Machine-learning estimates, not calculations

cubic scandia, Na-Si pair (Naᵢ–Si_Sc) | estimated HSE | binding energy of the complex (positive means attraction) for Fermi energy at mid-gap 0.27 eV
rutile tin dioxide (P4₂/mnm), N-Ca pair (N_O–Ca_Sn) | surrogate HSE | binding energy of the complex (positive means attraction) for Ca_Sn¹⁻ + N_O²⁺ ⇌ (Ca_Sn-N_O)¹⁺ 3.29 eV
HfSiO4 (I41/amd), Mg on Hf's site next to Sb on Hf's site | estimated HSE | binding energy of the complex (positive means attraction) for neutral defects 4.15 eV
β-Ga2O3 (C2/m), Be on Ga's site next to interstitial C | ML-predicted HSE | binding energy of the complex (positive means attraction) for Fermi energy at the conduction band edge 0.6 eV
baddeleyite-type hafnia, N-vacancy pair (Nᵢ–V_Hf) | ML-estimated HSE | binding energy of the complex (positive means attraction) for neutral defects 4.99 eV
bixbyite indium(III) oxide (Ia3̄), Ta-Sc pair (Ta_In–Sc_In) | ML-HSE | binding energy of the complex (positive means attraction) for neutral defects 0.15 eV
2H-molybdenum disulphide (P6₃/mmc), F-Cl pair (F_S–Cl_S) | ML-predicted HSE | binding energy of the complex (positive means attraction) for neutral defects 0.49 eV
β-silicon carbide, P-Be pair (P_Si–Be_C) | estimated HSE | binding energy of the complex (positive means attraction) for Fermi energy at mid-gap 1.72 eV